Estimated by a model fitted to DFT

compound	space group	case	theory	remark	result
monoclinic ZrO2	P21/c	substitutional N impurity at the O site paired with Cl in an interstitial position	ML-estimated HSE06	-	complex binding energy ((N_{O}-Cl_{i}) (q = +3) from N_{O} (q = +2) + Cl_{i} (q = +1), positive = bound) 0.74 eV
4H-SiC	-	Li in an interstitial position paired with N in an interstitial position	ML-estimated HSE06	-	complex binding energy ((Li_{i}-N_{i}) (q = +1) from Li_{i} (q = +1) + N_{i} (q = 0), positive = bound) 0.97 eV
c-Si	-	Ag on a lattice site paired with B on a lattice site	surrogate HSE06	-	complex binding energy ((Ag_{Si}-B_{Si}) (q = +1) from Ag_{Si} (q = +1) + B_{Si} (q = -1) + h⁺, positive = bound) 0.73 eV
monoclinic HfO2	P21/c	substitutional Mo impurity at the Hf site paired with a substitutional Sn impurity at the Hf site	surrogate HSE06	-	complex binding energy ((Mo_{Hf}-Sn_{Hf}) (q = -2) from Mo_{Hf} (q = 0) + Sn_{Hf} (q = -2), positive = bound) 0.12 eV
diamond (C)	-	Na on a lattice site paired with S on a lattice site	ML-HSE06	-	complex binding energy (Fermi level at the conduction band minimum, positive = bound) 3.04 eV
beta-Ga2O3	C2/m	Mo on Ga's site next to Mo on Ga's site	estimated HSE06	shallow levels aren't counted	(3+/2+) thermodynamic transition level above the valence band edge 1.71 eV
corundum Al2O3	R-3c	diffusion of interstitial Cr, q=+1	surrogate r2SCAN	-	migration barrier 3.01 eV
zinc-blende InP	-	substitutional Re impurity at the In site paired with O in an interstitial position	surrogate HSE06	-	complex binding energy ((Re_{In}-O_{i}) (q = +1) from Re_{In} (q = +1) + O_{i} (q = 0), positive = bound) 0.29 eV
low quartz (SiO2)	-	substitutional As impurity at the Si site paired with a substitutional Hf impurity at the Si site	estimated HSE06	-	complex binding energy ((As_{Si}-Hf_{Si}) (q = +1) from As_{Si} (q = +1) + Hf_{Si} (q = 0), positive = bound) 0.26 eV
zinc-blende GaAs	-	substitutional Ta impurity at the Ga site paired with Fe in an interstitial position	surrogate HSE06	-	complex binding energy (Fermi level at the conduction band minimum, positive = bound) 0.36 eV
MgO	Fm-3m	Zr on Mg's site next to interstitial Co	estimated HSE06	shallow levels aren't counted	(+/0) thermodynamic transition level above the valence band edge 5.43 eV
wurtzite GaN	P63mc	substitutional C impurity at the Ga site paired with Fe in an interstitial position	estimated HSE06	-	complex binding energy ((C_{Ga}-Fe_{i}) (q = +1) from C_{Ga} (q = +1) + Fe_{i} (q = 0), positive = bound) 1.49 eV